Machine-learning estimates, not calculations

1. rutile stannic oxide, zirconium dopant on a tin site complexed with a magnesium dopant on a tin site (Zr<sub>Sn</sub>–Mg<sub>Sn</sub>): ML-DFT-HSE06 association energy ((Mg<sub>Sn</sub>-Zr<sub>Sn</sub>)<sup>-</sup> formed from Mg<sub>Sn</sub><sup>-</sup> + Zr<sub>Sn</sub><sup>0</sup>, positive if bound) 0.48 eV
2. α-quartz silicon dioxide (P3<sub>2</sub>21), interstitial lithium atom complexed with a missing oxygen atom (Li<sub>i</sub>–v<sub>O</sub>): surrogate DFT-HSE06 association energy ((v<sub>O</sub>-Li<sub>i</sub>)<sup>0</sup> formed from v<sub>O</sub><sup>0</sup> + Li<sub>i</sub><sup>0</sup>, positive if bound) 1.42 eV
3. β-gallia, interstitial lithium atom complexed with an interstitial iron atom (Li<sub>i</sub>–Fe<sub>i</sub>): ML-DFT-HSE06 association energy (neutral pair from neutral constituents, positive if bound) 0.19 eV
4. 4H-SiC (P63mc), Zr on C's site next to interstitial F: ML-estimated DFT-HSE06 association energy ((Zr<sub>C</sub>-F<sub>i</sub>)<sup>2+</sup> formed from Zr<sub>C</sub><sup>+</sup> + F<sub>i</sub><sup>+</sup>, positive if bound) 1.86 eV
5. elemental silicon, interstitial nickel atom complexed with an interstitial carbon atom (Ni<sub>i</sub>–C<sub>i</sub>): ML-estimated DFT-HSE06 association energy ((C<sub>i</sub>-Ni<sub>i</sub>)<sup>-</sup> formed from C<sub>i</sub><sup>-</sup> + Ni<sub>i</sub><sup>0</sup>, positive if bound) 0.92 eV
6. monoclinic hafnium dioxide (P2<sub>1</sub>/c), interstitial potassium atom complexed with a titanium dopant on a hafnium site (K<sub>i</sub>–Ti<sub>Hf</sub>): surrogate DFT-HSE06 association energy ((Ti<sub>Hf</sub>-K<sub>i</sub>)<sup>-</sup> formed from Ti<sub>Hf</sub><sup>2-</sup> + K<sub>i</sub><sup>+</sup>, positive if bound) 1.14 eV
7. magnesia, scandium dopant on a magnesium site complexed with a beryllium dopant on a magnesium site (Sc<sub>Mg</sub>–Be<sub>Mg</sub>): ML-DFT-HSE06 association energy ((Be<sub>Mg</sub>-Sc<sub>Mg</sub>)<sup>+</sup> formed from Be<sub>Mg</sub><sup>0</sup> + Sc<sub>Mg</sub><sup>+</sup>, positive if bound) 0.21 eV
8. romarchite (stannous oxide), phosphorus dopant on an oxygen site complexed with a chlorine dopant on an oxygen site (P<sub>O</sub>–Cl<sub>O</sub>): ML-predicted DFT-HSE06 association energy (neutral pair from neutral constituents, positive if bound) 0.97 eV
9. gallium(III) phosphide, interstitial vanadium atom complexed with a chlorine dopant on a phosphorus site: ML-estimated DFT-HSE06 association energy (Fermi energy at mid-gap, positive if bound) 0.04 eV
10. C (Fd-3m), F on C's site next to interstitial H: surrogate DFT-HSE06 association energy (neutral pair from neutral constituents, positive if bound) 4.29 eV
11. ordered Hf<sub>0.5</sub>Zr<sub>0.5</sub>O<sub>2</sub> (Pc), missing zirconium atom complexed with a scandium dopant on a hafnium site (v<sub>Zr</sub>–Sc<sub>Hf</sub>), long-range-ordered alloy: estimated DFT-HSE06 association energy (Fermi level at the host's own trapped hole's level, positive if bound) 0.59 eV
12. aluminium nitride, interstitial lithium atom complexed with a tin dopant on an aluminum site (Li<sub>i</sub>–Sn<sub>Al</sub>): ML-DFT-HSE06 association energy (Fermi energy at mid-gap, positive if bound) -0.5 eV
13. rhombohedral perovskite lanthanum aluminum oxide, interstitial hydrogen atom complexed with a beryllium dopant on an aluminum site (H<sub>i</sub>–Be<sub>Al</sub>): estimated DFT-HSE06 association energy (Fermi energy at the valence band edge, positive if bound) 0.2 eV
14. gallium(III) nitride, hafnium dopant on a gallium site complexed with a chlorine dopant on a nitrogen site (Hf<sub>Ga</sub>–Cl<sub>N</sub>): ML-DFT-HSE06 association energy ((Cl<sub>N</sub>-Hf<sub>Ga</sub>)<sup>3+</sup> formed from Cl<sub>N</sub><sup>2+</sup> + Hf<sub>Ga</sub><sup>+</sup>, positive if bound) -1.14 eV
15. 2H-tungsten(IV) selenide (P6<sub>3</sub>/mmc), silicon dopant on a selenium site complexed with a carbon dopant on a selenium site (Si<sub>Se</sub>–C<sub>Se</sub>): ML-DFT-HSE06 association energy (Fermi energy at the conduction band edge, positive if bound) -0.32 eV
16. rutile (titania), interstitial copper atom complexed with a tungsten dopant on a titanium site (Cu<sub>i</sub>–W<sub>Ti</sub>): surrogate DFT-HSE06 association energy (neutral pair from neutral constituents, positive if bound) 0.3 eV
17. hexagonal boron nitride, chlorine dopant on a nitrogen site complexed with a boron-on-nitrogen antisite (Cl<sub>N</sub>–B<sub>N</sub>): ML-DFT-HSE06 association energy ((B<sub>N</sub>-Cl<sub>N</sub>)<sup>-</sup> formed from B<sub>N</sub><sup>-</sup> + Cl<sub>N</sub><sup>0</sup>, positive if bound) 1.97 eV
18. hexagonal lanthanum(III) oxide (P-3m1), interstitial beryllium atom complexed with a carbon dopant on a lanthanum site (Be<sub>i</sub>–C<sub>La</sub>): ML-DFT-HSE06 association energy ((C<sub>La</sub>-Be<sub>i</sub>)<sup>+</sup> formed from C<sub>La</sub><sup>+</sup> + Be<sub>i</sub><sup>0</sup>, positive if bound) 2.05 eV
19. theta-aluminium oxide, molybdenum dopant on an aluminum site complexed with a gallium dopant on an aluminum site (Mo<sub>Al</sub>–Ga<sub>Al</sub>): ML-DFT-HSE06 association energy ((Ga<sub>Al</sub>-Mo<sub>Al</sub>)<sup>2-</sup> formed from Ga<sub>Al</sub><sup>0</sup> + Mo<sub>Al</sub><sup>2-</sup>, positive if bound) 0.07 eV
20. monoclinic zirconium oxide, interstitial manganese atom complexed with a germanium dopant on a zirconium site (Mn<sub>i</sub>–Ge<sub>Zr</sub>): estimated DFT-HSE06 association energy (neutral pair from neutral constituents, positive if bound) 0.94 eV
21. tetragonal germanium oxide, tellurium dopant on an oxygen site complexed with a tin dopant on a germanium site (Te<sub>O</sub>–Sn<sub>Ge</sub>): ML-DFT-HSE06 association energy ((Sn<sub>Ge</sub>-Te<sub>O</sub>)<sup>2+</sup> formed from Sn<sub>Ge</sub><sup>0</sup> + Te<sub>O</sub><sup>2+</sup>, positive if bound) 0.04 eV
22. zinc-blende ZnS (F-43m), Ni on Zn's site next to Si on S's site: estimated DFT-HSE06 association energy ((Ni<sub>Zn</sub>-Si<sub>S</sub>)<sup>2-</sup> formed from Ni<sub>Zn</sub><sup>0</sup> + Si<sub>S</sub><sup>2-</sup>, positive if bound) 0.64 eV
23. disilicon dinitride oxide (Cmc2<sub>1</sub>), sulfur dopant on an oxygen site complexed with an oxygen-on-nitrogen antisite (S<sub>O</sub>–O<sub>N</sub>): ML-predicted DFT-HSE06 association energy ((O<sub>N</sub>-S<sub>O</sub>)<sup>-</sup> formed from O<sub>N</sub><sup>-</sup> + S<sub>O</sub><sup>0</sup>, positive if bound) 0.72 eV
24. zinc blende Si<sub>0.5</sub>Ge<sub>0.5</sub> (F-43m), phosphorus dopant on a silicon site complexed with a boron dopant on a germanium site (P<sub>Si</sub>–B<sub>Ge</sub>), long-range-ordered alloy: ML-predicted DFT-HSE06 association energy (neutral pair from neutral constituents, positive if bound) 1.33 eV